Calculated results with some random noise added

We ran approximate HSE06 on a vacancy of O next to interstitial H in monoclinic HfO2 (remark: the atom fills the vacancy) and found that its ε(+1/-1) referenced to the valence band edge is 4.78 eV.
We ran approximate HSE06 on the Hf_Al substitutional defect directly beside the Hf-on-Al substitution in theta-Al2O3 (space group C2/m) (remark: the host may rearrange around Hf_Al–Hf_Al(-2)) and found that its energy gain upon Hf_Al(-1) + Hf_Al(-1) → Hf_Al–Hf_Al(-2) is 1 eV.